* amorphous Co52P29Al19 oxide: ML-r2SCAN+rVV10 (remark: a learned potential made the glass) ρ 3.73 g/cm³
* amorphous Co89Ta7B4: ML-r²SCAN (remark: a learned potential made the glass) ρ 9.77 g/cm³
* amorphous Sb0.51Te0.24Se0.21S0.04: ML-r2SCAN+rVV10 (remark: a learned potential made the glass) ρ 5.64 g/cm³
* amorphous Cu55Sc38Si7 oxide: ML-r2SCAN+rVV10 (remark: a learned potential made the glass) ρ 4.59 g/cm³
* amorphous Fe62Co29P9: ML-r²SCAN (remark: a learned potential made the glass) ρ 7.73 g/cm³
* amorphous Ge21Se60Te19: ML-r2SCAN+rVV10 (remark: a learned potential made the glass) ρ 4.50 g/cm³
* amorphous Ga0.31As0.29Se0.24P0.16: ML-r2SCAN+rVV10 (remark: a learned potential made the glass) ρ 4.65 g/cm³
* amorphous Si0.77Zn0.16B0.07Ox: ML-r2SCAN+rVV10 (remark: a learned potential made the glass) ρ 2.51 g/cm³
* amorphous Hf0.47Ti0.32Si0.21Ox: ML-r2SCAN+rVV10 (remark: a learned potential made the glass) ρ 6.18 g/cm³
* amorphous tin calcium oxynitride (Sn0.6Ca0.4O0.64N0.64): ML-r2SCAN+rVV10 (remark: a learned potential made the glass) ρ 5.15 g/cm³
* amorphous hafnium lanthanum oxynitride (Hf0.76La0.24O1.02N0.574): ML-r2SCAN+rVV10 (remark: a learned potential made the glass) ρ 8.86 g/cm³
* amorphous Fe0.84B0.1Ge0.06: ML-r²SCAN (remark: a learned potential made the glass) ρ 7.53 g/cm³
* amorphous Ca0.81Hf0.1B0.09: ML-r²SCAN (remark: a learned potential made the glass) ρ 2.16 g/cm³
* amorphous Co0.73Ta0.17Si0.1: ML-r²SCAN (remark: a learned potential made the glass) ρ 10.62 g/cm³
* amorphous Ni0.67Mo0.17Ba0.16: ML-r²SCAN (remark: a learned potential made the glass) ρ 7.56 g/cm³
* amorphous silicon tungsten oxynitride (Si0.5W0.5O0.792N1.139): ML-r2SCAN+rVV10 (remark: a learned potential made the glass) ρ 6.14 g/cm³